Learned estimates of DFT results for known or invented materials.

[ML-r²SCAN+U] Al₂TiO₅ (space group C2/c), absolute temperature 300 K: lattice thermal conductivity κ_pure of isotopically pure material = 9.0 W/(m·K)
[ML-r2SCAN] Be₁₁CdO₁₂ (space group P-3m1), temperature: 300: average lattice thermal conductivity κL at 300 K without isotope scattering (Boltzmann transport equation, r2SCAN) = 41 W/(m·K)
[ML-r²SCAN+rVV10] amorphous AlBaSiSrOxNy (Al:Ba:Si:Sr = 35:31:31:3, O:N = 28:72) (remark: a learned potential made the glass): elastic modulus = 95 GPa
[ML-r2SCAN] La₂AgSn₂ (11-1) (space group C2/m): surface formation energy = 0.78 J m⁻²
[ML-HSE06] amorphous SiTaOxNy (Si:Ta = 58:42, O:N = 92:8) (remark: a learned potential made the glass): predicted electronic gap counting tail states = 4.16 eV
[ML-PBEsol] La₃Y₃Co₂B₂ (space group C2): predicted electronic band gap = 0.00 eV
[ML-r²SCAN with HSE06's shift] amorphous Zr₀.₉₅Lu₀.₀₅O₁.₉₇₅ (remark: a learned potential made the glass; this method failed a lab check): predicted Tauc gap = 5.06 eV
[ML-HSE06+SOC] junction between ZnTe₀.₃₇₅Se₀.₆₂₅ and Mg₀.₈₇₅Cd₀.₁₂₅Se on a (110) Cd₀.₅Mg₀.₅Se substrate (remark: this method failed a lab check): band offset CBM(Cd₀.₁₂₅Mg₀.₈₇₅Se) − CBM(ZnSe₀.₆₂₅Te₀.₃₇₅) = 0.32 eV